Predictions of a model fitted to DFT for materials that may not exist (not calculations):

Crystal	Space group	System	Theory	Remark	Result
monoclinic AlNbO4	#12	magnesium replacing aluminum (MgAl)	an ML model of the study of a defect (r²SCAN, against HSE06's band edges)	further charges may be stable	defect formation energy E_f (EF at midgap, most favorable chemical potentials) 0.93 eV
orthorhombic Li2HgSnSe4	#31	vacancy on the selenium sublattice (VSe), in the growth that favours it most	ML-r²SCAN+rVV10 with HSE06 band edges	further charges may be stable	formation energy for EF in the middle of the band gap 1.30 eV
cubic Ca4Pa6Se19	#197	-	ML-r²SCAN	-	incompressibility 47.9 GPa
trigonal CuTi2SbO6	#157	paired Sb-on-Cu and Cu-on-Sb antisites, charge: 0	ML-r²SCAN	-	antisite pair formation energy (nearby sites) 1.87 eV
orthorhombic Ti3Ge7Sb2Pd6	#65	-	ML-HSE	-	estimated band gap Eg 0.00 eV
double perovskite La2MgTiO6	-	chlorine replacing oxygen (ClO)	ML-HSE	further charges may be stable	(+/0) level relative to the valence band maximum 4.12 eV
tetragonal Ba2Nb5O9(001) contact to cubic AlAs(110)	-	-	ML-r²SCAN+rVV10 with HSE06 band edges	this method failed a lab check	φBn 0.59 eV
trigonal KCoCrO6	#149	-	ML-r²SCAN	-	ΔHf -1.41 eV/atom
InAlAs2	P-4m2	Gd on Al's site	an ML model of the study of a defect (r²SCAN+rVV10, against HSE06's band edges)	further charges may be stable	defect formation energy E_f (EF at midgap, most favorable chemical potentials) 1.58 eV
Zn2P2O7	C2/m	-	ML-r²SCAN+U	-	modulus of elasticity in shear 55 GPa
ML GaSe/PdTe2	-	-	ML-r²SCAN+rVV10 with HSE06 band edges	this method failed a lab check	φBn 1.32 eV
CsAmAl10ZnS19	Cmcm	-	ML-r²SCAN	-	modulus of elasticity in shear 15.7 GPa